Output of a DFT surrogate for real and hypothetical materials (not first-principles results)

Within ML-r²SCAN, Nb3VMo8 (Immm) is found to have an interband ε2 (1.5 eV) of 34.

tetragonal Mo₂CaSi₂C (#123) was studied in ML-r²SCAN, where its interband ε2 (1.5 eV) equals 25.

Within ML-r²SCAN, rhombohedral cobalt magnesium boride Co₂MgB (#160) is found to have an interband ε2 (1.5 eV) of 22.

BaPdZn2In4 (R-3m) was studied in ML-r²SCAN, where its interband ε2 (1.5 eV) equals 25.

orthorhombic scandium iron telluride Sc₆Fe₂Te (#71) was studied in ML-r²SCAN, where its interband ε2 (1.5 eV) equals 23.

Within ML-r²SCAN, monoclinic In₃Se₂S₂ (#12) is found to have an interband ε2 (1.5 eV) of 2.0.

PtY2In (P4/mmm) was studied in ML-r²SCAN, where its interband ε2 (1.5 eV) equals 19.

orthorhombic intermetallic Pt₆Cu (#63) was studied in ML-r²SCAN, where its interband ε2 (1.5 eV) equals 35.

Within ML-r²SCAN, tetragonal intermetallic ScPtCu₂ (#139) is found to have an interband ε2 (1.5 eV) of 12.

Within ML-r²SCAN, TiCaIrGe (I-4m2) is found to have an interband ε2 (1.5 eV) of 20.

tetragonal Pd₂LaSbP (#129) was studied in ML-r²SCAN, where its interband ε2 (1.5 eV) equals 14.

rhombohedral intermetallic Ca₃Cu₂Zn₇ (#166) was studied in ML-r²SCAN, where its interband ε2 (1.5 eV) equals 18.

Au8Zn (I4/mmm) was studied in ML-r²SCAN, where its interband ε2 (1.5 eV) equals 3.7.

Within ML-r²SCAN, monoclinic intermetallic La₂Y₅Sc₂ (#10) is found to have an interband ε2 (1.5 eV) of 25.

Within ML-r2SCAN+rVV10, tetragonal Ba₉Ag₃Sb₆PdPt₅ (#129) is found to have an interband ε2 (1.5 eV) of 10.

Within ML-r²SCAN, rhombohedral intermetallic Zn₄CuIr₂Au (#166) is found to have an interband ε2 (1.5 eV) of 20.